Estimates, from a fitted model

# ML-estimated bulk modulus [GPa]; ML-estimated Young's modulus [GPa]; ML-estimated formation enthalpy [eV/atom]
terbium palladium boride TbPd4B 160, 148, -0.70
potassium silver bismuth oxide KAgBi6O10 49.6, 62, -1.2
intermetallic Ti0.86Al0.1Mn0.0008V0.0392 106, 130, -0.10
calcium chromium sulfide CaCrS4 47.6, 53, -1.1
SiSn2C3 161, 261, 0.27
holmium niobium sulfide HoNbS4 78, 76, -1.6
indium sulfide In8S9 46.7, 54, -0.66
intermetallic Co3Mg 123, 139, -0.04
titanium silver germanide Ti3AgGe2 131, 176, -0.51
PrRu4Si12 170, 244, -0.48
Sb3BC 58, 81, 0.24
NdAsAuO [R-3m, rhombohedral] 104, 101, -1.8
Li0.24Sr0.76Os2Bi2 86, 92, -0.03
Mn0.15Fe0.85GeO3 134, 135, -1.8
calcium rhodium arsenide CaRhAs 94, 109, -0.9
HIr 262, 234, 0.15
CrGdTeO6 151, 180, -2.4
As4EuFe4O 71, 111, -0.70
Cr2GeRu 187, 262, -0.21
intermetallic MgSr4Ga 21.6, 25.8, -0.21
scandium tin oxide Sc2Sn2O7 [Fd-3m, cubic] 208, 267, -2.9
Ho4Si3O12 [P-1, triclinic] 148, 179, -3.7
Cs2Nd6Hg3O13 88, 93, -2.7
Al2Si0.935O4.4F1.6H0.408 155, 254, -3.4
gallium bromide GaBr2 12.3, 16.6, -1.1
FeCl3O9 22.8, 33.5, -0.30
ytterbium thallium rhodium oxide Yb2TlRhO6 175, 150, -2.3
Ge5NbO12 113, 165, -2.1
AlPIr 182, 194, -0.8
P4Ir5 247, 232, -0.56
intermetallic Tl13Co 32.9, 22.4, 0.07
PSSb 24.1, 36.8, -0.19